# Output of a DFT surrogate for materials that may not exist (not calculations)

| Formula | Symmetry | Case | Theory | Adsorption energy ΔE_ads of OH calculated with the BEEF-vdW functional [eV] |
|---|---|---|---|---|
| Li₂Al₂SeS₃ | C2 | (101) facet | ML-BEEF-vdW, on RPBE's structures | -0.05 |